# Estimates from a network trained on simulations (not simulated directly)

ML-r²SCAN and HSE06 predicts that MoLa₃Si₆O₁₈ (#146) has a largest effective e31 of a substrate-clamped film of 0.273 C m⁻².